At the ML-DFT (r2SCAN) level, Sr₃Ca₇Sn₂₁Ir [Cmmm, No. 65] shows a cohesive energy with spin-orbit coupling of 3.3 eV/atom.

At the ML-r2SCAN+rVV10 level, Ca₂Sn(OH)₈ [P2₁/c, No. 14] shows a Young's modulus of 81 GPa.

According to ML-DFT (r2SCAN), SrAgSi₂ [P4̄, No. 81] has a permittivity at 633 nm (ε1) of 6.

At the ML-DFT (r2SCAN) level, Cs₃BaAl₇S₆ [C2/m, No. 12] shows a gap slope with pressure of -22 meV/GPa.